Crystal; Symmetry; Theory; Lead of parallel spins over the best other order [meV per magnetic atom]
ordered Al₁.₅Ga₀.₅V; Fd3̄m; ML-r²SCAN; -70